Estimates, from a fitted model

Columns: ML-estimated H_V [gigapascals]; ML-estimated heat conductivity [W/(m K)]; ML-estimated enthalpy of formation from the elements [eV/atom]; ML-estimated bulk modulus [gigapascals]
CrPt2 | 3.2, 36.1, -0.21, 230
Ba12S | 0.44, 0.72, -0.33, 9
ZrInCu | 5.2, 16.5, -0.37, 100
Hf0.8Ti0.2C0.96 | 29, 32.4, -1.1, 240
Ti2Rh2Pd4B | 7.0, 12.9, -0.67, 220
Mn0.15Co1.55Sn | 6.1, 9.7, -0.12, 150
Cu2SiO4 | 7.4, 5.4, -1.8, 100
Ce5CuSn3 | 2.9, 1.09, -0.71, 50
Mg0.96Al0.04B2 | 16, 99, -0.23, 150
Cs2Gd3SbO8 | 5.0, 1.52, -2.9, 90
SrErAgPb2S5 | 1.7, 0.62, -1.3, 54
Li9TbSe6 | 1.7, 2.15, -1.5, 39
NbWS2 | 6.2, 12.2, -0.9, 140
Lu2CdGe2 | 4.6, 15.7, -0.69, 90
Ta4C3N | 17, 48.1, -0.9, 350
SiS | 3.3, 10.3, -0.59, 28
Ag3PSe3 | 1.2, 0.313, -0.15, 30
Fe0.02Nb1.98O6Pb0.95Ta0.01Ti0.05 | 4.7, 1.50, -2.5, 120
Cu5GaB2 | 9, 44.1, -0.02, 150
Mg0.6Ca0.4GeN2Yb0.02O0.03 | 12, 8.4, -0.8, 140
Al0.2V0.8C (Fm-3m) | 20, 23.3, -0.48, 240
Ba3Se2S | 1.7, 3.43, -2.4, 43
Cu8AgSnSbS8 | 2.0, 0.55, -0.31, 59
SnBiPd | 3.2, 15.2, -0.35, 90
Sn3P4 | 2.9, 5.1, -0.15, 47
Be0.99Al0.01 | 4.5, 178, -0.06, 110
LaZn2Ag2 | 2.4, 21.7, -0.27, 66
Dy2Al2Zn3Si6O21 | 10, 3.01, -3.1, 140
Pr2H2C | 4.9, 3.23, -0.61, 77
V2N | 13, 31.6, -1.0, 260
Tb3BrO8 | 6.0, 2.12, -2.5, 130
MgGeP2 | 8, 21.5, -0.41, 71